Crystal; Symmetry; Method; net magnetization [T]
Mn3Cu4Bi4Cl6F23; P-1; ML-r2SCAN+U; 0.134